The numbers that follow are not calculations or measurements: all are machine-learned estimates of what the specified method would give. Some random noise has been added.

The ML-predicted HSE06 result for the pair binding energy (energy of the isolated neutral defects minus that of the neutral pair) of Hf0.5Zr0.5O2 in hafnia's polar orthorhombic form, with Hf and Zr in alternate (001) planes containing a single Cr atom replacing Zr and the Li interstitial as nearest neighbours is 4.59 eV.
System: P occupying one Si site where Ir2Si meets SiGe(110) (remark: an idealized interface); functional: ML-predicted r2SCAN; segregation energy (minimum dopant energy over interface sites minus its energy within the semiconductor): -0.8 eV.
Result for an adsorbed Li atom adjacent to the W vacancy in monolayer WSe2 (remark: all defects neutral), ML-predicted HSE06 level, pairwise binding energy: about 2.5 eV.
Applied to substitutional Sn on the Ge site at the Ge(001) face beneath a layer of V3Ir (remark: an idealized interface), ML-predicted r2SCAN gives the segregation energy (negative when the best interface site is more stable than a site inside the semiconductor) as about -0.5 eV.
For the separation energy per unit area (after relaxation, impurity kept on the side that minimizes the energy) for Re(0001) bonded to tungsten carbide-type MoC(10-10) with a sheet density of 8.6e14 N atoms per cm² in between (remark: this method has passed no lab check, and failed one on pairs that react), the ML-predicted r2SCAN+rVV10 value is 2.4 J/m2.
The pair binding energy (energy of the isolated neutral defects minus that of the neutral pair) obtained with ML-predicted HSE06 for a pair of adjacent defects in zircon, ZrSiO4 comprising Cd substituting for Zr and a single Zn interstitial is 6.0 eV.
With exchange and correlation described by ML-predicted HSE06, the defect-defect binding energy for an interstitial Na atom in the first coordination shell of the Br-on-C substitution in SiC (F-43m) (remark: all defects neutral) is 0.3 eV.
Density functional theory with ML-predicted r2SCAN puts the relaxed work of separation for quartz-type GeO2(0001) coated with Ir(111), with 6.0e14 atoms/cm² of S at the boundary (remark: not checked against measurements) at 0.1 J/m2.
With the ML-predicted r2SCAN+rVV10 functional, the interfacial work of separation for an overlayer of Au(111) on zircon-type YVO4(100) with F impurities at 6.7e14 cm⁻² at the buried interface (remark: this method failed a lab check: a work of adhesion's change between two substrates) works out to about 1.28 J/m².
The defect binding energy (pair and separate parts all uncharged, positive means bound) for a defect pair in SiGe with substitutional In on the Si site next to one Br atom in place of a host Ge atom, according to ML-predicted HSE06, is 2.2 eV.
For the 1NN complex of substitutional C on the N site with an extra Nb atom between lattice sites in β-Si3N4, the binding energy (neutral pair relative to its separate neutral parts, positive if bound) expected from ML-predicted HSE06 is about 4.2 eV.
For polar orthorhombic HfO2 containing the Ta_Hf substitutional defect and Li at an interstitial site as nearest neighbours, ML-predicted HSE06 gives the binding energy (drop in energy from two distant neutral defects to one neutral pair) as 0.95 eV.
Result for the vacancy-centred Bi3NV cluster in Ge (Fd-3m), ML-predicted HSE06 level, total binding energy (neutral cluster relative to all its separate neutral parts, positive if bound): 6.6 eV.
In this work, the interstitial detachment energy (cost of moving the added interstitial far from the cluster, all species neutral) for one N atom in an interstitial position added to the dopant-decorated vacancy S3V in germanium at the ML-predicted HSE06 level is 1.22 eV.
Using ML-predicted HSE06, we find that the neutral complex binding energy for the nearest-neighbour pair of substitutional Bi on the Zn site and substitutional Mn on the Zn site in zinc-blende ZnS is 1.8 eV.
Property: pair binding energy (neutral charge states, negative if unbound); system: Te substituting for Sb immediately neighbouring Al at an interstitial site in zinc-blende GaSb; ML-predicted HSE06 value: 0.63 eV.
